Estimates from a network trained on simulations for possibly hypothetical materials (not first-principles results).

Q: What does ML-HSE06 give for NaCoTaO$_{4}$ in C2/m?
A: The estimated energy gap is 3.9 eV.